Rough figures, taken from calculations and perturbed at random

[approximate HSE06] β-Ga2O3 (C2/m), Fe-on-Ga substitution and Li at an interstitial site side by side: position of the +1/0 level above the VBM = 3.09 eV
[approximate HSE06] baddeleyite-type HfO2, Zr at a Hf site paired with a V_O vacancy: ε(-1/-2) above the valence band maximum = 5.45 eV
[approximate HSE06] silicon, H interstitial beside Bi on the Si site (remark: at or just beyond a band edge in HSE06): +2/0 level relative to the VBM = 0.44 eV
[approximate HSE06] bulk 2H-WS2, N on S's site next to a vacancy of S: ε(+1/0) − E_V = -0.56 eV
[approximate HSE06] α-quartz GeO2 (P3121), Al in place of one Ge atom paired with Al substituting for Ge: thermodynamic charge transition level (-1/-2) from the valence band = 3.53 eV
[approximate HSE06] wurtzite GaN, Ca_Ga substitution paired with Si in place of one Ga atom: +1/0 level, VBM-referenced = 0.33 eV
[approximate HSE06] zinc-blende SiGe (F-43m), silicon vacancy beside a B_Si substitution, an ordered alloy (remark: B_Si–v_Si(-3) can rearrange into a lower defect; B_Si–v_Si can rearrange into a lower defect): transition level above valence band (-2/-3) = 1.07 eV
[approximate HSE06] β-Si3N4, O on N's site (remark: the host may rearrange around O_N(-1)): energy of the +1/-1 transition above the valence band top = 3.81 eV
[approximate HSE06] α-quartz SiO2, P at a site normally held by Si next to an empty Si lattice site (remark: P_Si–v_Si(+1) may not be converged): location of ε(+1/0) above the valence band edge = 2.72 eV
[approximate HSE06] CaF2 (Fm-3m), interstitial F (remark: the host may rearrange around F_i(+1)): position of the +1/0 level above the VBM = 0.47 eV
[approximate HSE06] monoclinic ZrO2, C_O-Ta_Zr pair (remark: at or just beyond a band edge in HSE06): -1/-2 level, VBM-referenced = 5.03 eV
[approximate HSE06] diamond, interstitial C atom and an interstitial C atom on neighbouring sites: transition level above valence band (+1/0) = -0.08 eV
[approximate HSE06] wurtzite BeO, first-neighbour pair formed by F occupying one O site and one F atom in place of a host O atom: transition level above valence band (0/-2) = 8.28 eV
[approximate HSE06] bulk 2H-MoS2, O on the S site paired with a missing Mo atom: E(0/-1) − E_VBM = -0.32 eV
[approximate HSE06] zinc-blende GaSb, Be_Ga-Ga_Sb complex: (-1/-3) level measured from the valence band maximum = 0.85 eV
[approximate HSE06] Hf0.5Zr0.5O2 in hafnia's polar orthorhombic form, with Hf and Zr in alternate (001) planes, first-neighbour pair formed by a single Al atom replacing Hf and Ta occupying one Hf site: thermodynamic charge transition level (-1/-2) from the valence band = 5.62 eV
[approximate HSE06] cubic BAs (F-43m), Si on B's site next to a vacancy of B: transition level above valence band (+1/0) = 0.01 eV
[approximate HSE06] wurtzite AlN (P63mc), Ti replacing an Al atom next to interstitial H: ε(+2/0) referenced to the valence band edge = 2.27 eV
[approximate HSE06] cubic BN, silicon on the boron site next to a missing nitrogen atom: thermodynamic 0/-1 level above the valence band = 4.03 eV
[approximate HSE06] alpha-Al2O3 (R-3c), Y on the Al sublattice with the Si_Al substitutional defect as its nearest neighbour: +1/-1 ionization level above the VBM = 6.34 eV
[approximate HSE06] 4H-SiC (P63mc), oxygen atom at an interstitial site: transition level for 0/-2 relative to the VBM = 2.63 eV
[approximate HSE06] ZrSiO4 (I41/amd), 1NN complex of P at a site normally held by Si with P occupying one Si site (remark: some electrons of P_Si–P_Si(-4) may be the host's own; P_Si–P_Si(-4) may not be converged): energy of the -2/-4 transition above the valence band top = 6.09 eV
[approximate HSE06] hafnon, HfSiO4, La-on-Hf substitution and B substituting for Si on neighbouring sites: transition level above valence band (-1/-2) = 2.05 eV
[approximate HSE06] In0.5Ga0.5As, with In and Ga in alternate (001) planes (the real alloy is mostly random), V_In vacancy (remark: v_In can rearrange into a lower defect): transition level above valence band (0/-1) = 0.22 eV